formula & space group & method & remark & result \\
\hline
Nb3AsC6F12 & #15 & ML-r2SCAN meta-GGA & - & ion-clamped dielectric constant (r²SCAN) 3.26 \\
BaZnBiLa & #129 & ML-HSE06 hybrid DFT & - & predicted electronic band gap 0.00 eV \\
Pb3(AsO4)2 & #15 & ML-r2SCAN meta-GGA & - & ion-clamped dielectric constant (r²SCAN) 4.18 \\
LaAlGe & #194 & ML-r2SCAN meta-GGA & - & G 51 GPa \\
silicon titanium oxynitride glass (Si0.78Ti0.22O1.687N0.209) & - & an ML model of a learned potential & - & mass per unit volume 2.53 g/cc \\
orthorhombic LaGaO3 (100) covered by tetragonal HfO2 (100) & - & ML-r2SCAN+rVV10 & this method failed a lab check & work of separation 2.18 J/m² \\
β-Al0.5In0.5GaO3/β-Al1.25Ga0.75O3 on β-Al0.75In0.25GaO3(010) & - & an ML model of a dielectric-dependent hybrid + SOC & this method failed a lab check & valence band offset of β-Al0.5In0.5GaO3 with respect to β-Al1.25Ga0.75O3 0.30 eV \\
tetragonal Ba2SnO4 (001) covered by cubic KZnF3 (100) & - & ML-r2SCAN+rVV10 & this method failed a lab check & work of separation 2.06 J/m² \\